Estimates, from a fitted model

# ML-estimated direct gap [eV]; ML-estimated dielectric constant; ML-estimated formation enthalpy [eV/atom]; ML-estimated shear modulus [GPa]; ML-estimated Debye temperature [K]
Ta4Li2O11, 4.4 29.7 -3.0 69 415
MoS3 [Pnma], 1.6 10.1 -0.63 22.8 279
KCdSb, 0.50 15.0 -0.46 14.0 180
BiAgF4, 5.2 19.7 -2.0 20.0 225
Ge0.4Sn0.6S [Pnma], 1.4 25.6 -0.47 21.0 234
Ti2FeLiO6, 2.6 27.3 -2.8 74 604
W2BiZnSe8, 1.2 24.5 -0.39 18.6 185
Cs2BiAgBr3.74I2.26, 2.4 12.5 -1.2 8.5 128
SrHoAgAs3, 0.8 19.2 -1.0 34.8 239
SrSe0.7S0.3 [Fm-3m], 4.2 9.6 -2.4 31.5 274
TeAsOs, 1.3 24.0 -0.26 99 352
Zn2Si, 1.8 20.3 -0.06 51 413
PbCd6Te10, 1.0 18.3 -0.33 12.3 148
DyLiSr5SeS6, 3.4 12.5 -2.3 32.1 291
YCo0.03Ni0.97O3, 1.0 21.3 -2.5 73 513
Bi6Mg6Ba3Se16S2, 1.6 40.0 -1.1 23.2 211
Si7S10, 3.4 7.2 -0.70 13.7 266
Pb0.5Sr0.5Ti0.99Mo0.01O3, 3.6 568 -3.0 74 406
Bi2Te2.51Se0.49, 0.15 113 -0.19 19.2 163
BiSeCl, 1.7 37.4 -0.67 12.7 149
WS3, 1.5 9.6 -0.53 20.2 212
Rh2Se3, 0.42 24.7 -0.46 56 302
Sn0.05Ge0.95O, 2.8 14.2 -1.4 28.6 337
Ta0.5Hf0.2N0.8O1.5, 3.3 28.0 -2.2 61 375
Al4GeC4 [P6_3mc], 2.9 14.1 -0.15 106 726
Nb0.9Cu1.1O3, 1.8 16.5 -2.0 27.6 321
Na2As2Pd, 1.0 16.4 -0.50 16.3 223
Te0.95Se2.05Bi2, 0.37 101 -0.25 20.2 175
CrSiSe3, 1.8 11.5 -0.63 22.3 262
Ag0.8K0.2F, 3.6 8.2 -1.5 11.3 188
Al2EuSe4, 2.5 9.0 -1.5 21.1 230
SbH4NF6, 6.5 6.6 -1.5 7.4 227